Machine-learning estimates, not calculations

Within ML-HSE06, W at a Hf site beside a Ta_Hf substitution in polar orthorhombic HfO2 (remark: shallow levels aren't counted) is found to have a transition level above valence band (0/-1) of 4.73 eV.